These calculated values have been blurred a little, so none is exact.

The approximate DFT (r2SCAN) number for the metastable charge-state transition level (2+/1+) referenced to the VBM of Bi on Si's site next to Te on Si's site in diamond cubic Si (Fd-3m) is about -0.5 eV.
We report the approximate DFT (r2SCAN) metastable charge-state transition level (1-/2-) referenced to the VBM for a complex of Mg at the Al position and Si at the Al position in theta-alumina as about 5.67 eV.
With the approximate DFT (r2SCAN) functional, the metastable charge-state transition level (0/1-) referenced to the VBM for a complex of Hf at the Zr position and N at the O position in monoclinic zirconia (P2_1/c) works out to 0.58 eV.
Evaluating the metastable charge-state transition level (2+/1+) referenced to the VBM for a complex of O at the N position and O at the N position in aluminum nitride with approximate DFT (r2SCAN) gives 3.8 eV.
For Sn at the Al position in alpha-alumina (R-3c), we find the approximate hybrid DFT (HSE06) metastable charge-state transition level (0/1-) referenced to the VBM to be 5.5 eV.
In the approximate DFT (r2SCAN) description of a complex of F at the O position and N at the O position in ordered Hf0.5Zr0.5O2 (Pc, compositionally ordered alloy), the metastable charge-state transition level (2+/1+) referenced to the VBM is about 0.22 eV.
The short answer is that the approximate DFT (r2SCAN) metastable charge-state transition level (1+/0) referenced to the VBM for a complex of Sn at the In position and a Zn vacancy in IGZO (P2/m, compositionally ordered alloy) (remark: the host may rearrange around Sn_In–v_Zn(+1); Sn_In–v_Zn can rearrange into a lower defect) is -0.3 eV.
Result for a complex of C at the O position and Y at the Hf position in ferroelectric orthorhombic hafnium oxide (remark: the host may rearrange around C_O–Y_Hf(+3)), approximate DFT (r2SCAN) level, metastable charge-state transition level (3+/2+) referenced to the VBM: 2.07 eV.
Applied to a complex of F at the O position and a Ge vacancy in alpha-quartz germanium dioxide (remark: F_O–v_Ge can rearrange into a lower defect), approximate DFT (r2SCAN) gives the metastable charge-state transition level (1-/2-) referenced to the VBM as 3.76 eV.
For reference, the approximate hybrid DFT (HSE06) metastable charge-state transition level (4+/3+) referenced to the VBM for N at the O position in hafnon (hafnium silicate) is 1.40 eV.
Question: For a complex of B at the Mg position and B at the Mg position in magnesium oxide, what is the metastable charge-state transition level (2+/1+) referenced to the VBM in approximate DFT (r2SCAN)? Answer: about 3.77 eV.
Our approximate hybrid DFT (HSE06) estimate of the metastable charge-state transition level (2+/1+) referenced to the VBM for an O vacancy in IGZO (P2/m, compositionally ordered alloy) is 2.63 eV.
